Values estimated by a neural network (not calculations)

We ran ML-r2SCAN on the (001) HfFe₃As₄ surface (Cmmm) and found that its surface energy is 0.80 J/m2. When the (100) Sn₃Ru₄Mg surface (Im3̄m) is calculated with ML-r2SCAN, the surface energy is 2.00 J/m2.